Estimates, from a fitted model

# ML-estimated high-frequency permittivity
LiZnF$_3$ is 2.11
SrGe$_2$H$_6$O$_8$ (space group P2$_1$/c) is 2.67
Sb$_2$MoI$_2$O$_{11}$ is 4.50
WI6 is 8.4
K4PrF7 is 1.93
BeMnF$_6$ is 2.49
GeV4S7.92O0.08 is 12.0
SrPbBi$_2$O$_6$ is 5.5